Estimated by a model fitted to DFT

surrogate r2SCAN+rVV10 predicts that CdO (100) (Fm-3m) covered by MnS (100) (Fm-3m) has a separation work of 0.92 J/m^2.
surrogate r2SCAN+rVV10 gives Y3Ge4 (001) (Cmcm) covered by YGa2 (0001) (P6/mmm) a separation work of 2.14 J/m^2.